Rough figures, taken from calculations and perturbed at random

* Al (space group Fm-3m), vanadium migration by the vacancy mechanism, fcc, on Al's site, paired with a vacancy of Al: approximate DFT (r2SCAN) energy barrier for three-dimensional migration 1.43 eV
* monoclinic HfO2, Sn substituting for Hf directly beside W occupying one Hf site: approximate HSE06 transition level above valence band (+2/+1) 2.62 eV
* Ge, +1 state of the interstitial Cl atom, diamond-cubic: approximate r2SCAN rate-limiting migration barrier (in all three dimensions) 1.65 eV
* 2H-MoS2 (space group P63/mmc), W substituting for Mo with the F_S substitutional defect as its nearest neighbour: approximate HSE06 binding energy when E_F lies at the valence band's top 0.1 eV
* monoclinic ZrO2, one Ca atom in place of a host Zr atom and Mg occupying one Zr site on neighbouring sites: approximate HSE06 (remark: the host may rearrange around Ca_Zr–Mg_Zr(-1); the host may rearrange around Ca_Zr–Mg_Zr(-2)) -1/-2 ionization level above the VBM 0.88 eV
* hexagonal La2O3, Y_La-Zr_La complex: approximate HSE06 transition level above valence band (+1/-1) 5.19 eV
* 3C-SiC, nearest-neighbor pair of interstitial H and P in place of one Si atom: approximate HSE06 ε(+2/0) − E_V 1.24 eV
* bixbyite In2O3, Zn in place of one In atom beside Al on the In site: approximate HSE06 (remark: the host may rearrange around Al_In–Zn_In(+1)) ε(+1/0) − E_V 0.78 eV
* rhombohedral perovskite LaAlO3, vacancy on the O site beside Hf on the Al site: approximate HSE06 pair binding energy at total charge +1 -0.06 eV
* BeO (space group P63mc), migration of interstitial P, wurtzite, charge +5: approximate HSE06 (remark: In r2SCAN another form that isn't compact lies up to 0.1 eV below the one that the barrier counts from) migration barrier (within the (0 0 1) plane) 3.77 eV
* Hf0.5Zr0.5O2 in hafnia's polar orthorhombic form, with Hf and Zr in alternate (001) planes, complex of a La_Zr substitution and Sc on the Hf site: approximate HSE06 (remark: the host may rearrange around La_Zr–Sc_Hf(+2); the host may rearrange around La_Zr(+1); the host may rearrange around Sc_Hf(+1)) binding energy of the complex formed via La_Zr(+1) + Sc_Hf(+1) → La_Zr–Sc_Hf(+2) 1.38 eV
* hexagonal BN, substitutional Mg on the B sublattice: approximate HSE06 +1/0 charge-state transition energy above the VBM 0.8 eV
* GeO2 (space group P3121), +3 state of B in interstitial configuration, α-quartz: approximate r2SCAN (remark: r2SCAN's barrier changed by +0.32 eV from the smaller supercell to the larger, so it may not be converged in the cell's size) migration barrier (along [0 0 1]) 0.69 eV
* cubic Y2O3 (space group Ia-3), H at an interstitial site directly beside the O vacancy: approximate HSE06 pair binding energy (v_O(-1) + H_i(-1) → v_O–H_i(-2)) -0.19 eV
* zinc-blende GaP, S_P-V_Ga complex: approximate HSE06 (remark: at or just beyond a band edge in HSE06) +1/0 ionization level above the VBM 0.24 eV
* α-quartz SiO2, Al on Si's site next to F on O's site: approximate HSE06 (remark: the host may rearrange around F_O(0)) binding energy (positive if they attract) (between neutral defects) 6.15 eV
* beta-Ga2O3, nearest-neighbour configuration of a single Be atom replacing Ga and Zn substituting for Ga: approximate HSE06 transition level above valence band (-1/-2) 1.89 eV
* hafnon (HfSiO4), substitutional Si on the Hf sublattice beside a N atom occupying an O site: approximate HSE06 (remark: N_O–Si_Hf(+5) may not be converged; N_O–Si_Hf(+4) may not be converged) (+5/+4) level measured from the valence band maximum 0.88 eV
* zinc-blende SiGe, B on Si's site next to interstitial O, an ordered alloy: approximate HSE06 (remark: at or just beyond a band edge in HSE06) (+1/-1) level measured from the valence band maximum -0.43 eV
* zinc-blende GaAs (space group F-43m), nearest-neighbor pair of a vacant arsenic site and magnesium at a gallium site: approximate HSE06 (remark: v_As can rearrange into a lower defect) binding energy (positive if they attract) (Mg_Ga(-1) + v_As(+1) → Mg_Ga–v_As(0)) 0.78 eV
* alpha-Al2O3, C replacing an O atom next to Hf at an Al site: approximate HSE06 binding energy (positive if they attract) (C_O(+1) + Hf_Al(+1) → C_O–Hf_Al(+2)) -0.01 eV
* α-SnO, fluorine in place of one oxygen atom paired with a fluorine atom occupying an oxygen site: approximate HSE06 defect-pair binding energy for F_O(+1) + F_O(+1) → F_O–F_O(+2) -0.21 eV
* crystalline InGaZnO4, with Ga and Zn ordered in rows, nearest-neighbor pair of a H atom at an interstitial site and Li in place of one Zn atom: approximate HSE06 ε(+1/0) above the valence band maximum -0.1 eV
* wurtzite AlN (space group P63mc), substitutional Hf on the Al site next to substitutional B on the Al site: approximate HSE06 transition level above valence band (+1/0) 4.67 eV